compound; space group; method; bulk modulus [GPa]
CaAlSn5; R-3m; ML-r²SCAN; 43.7
Pt2Zn3; Pnma; ML-r²SCAN; 160
Pd6Cu5Au; Cmmm; ML-r²SCAN; 173
ordered MgGe0.5Si0.5P2; I-4; ML-r2SCAN+rVV10; 76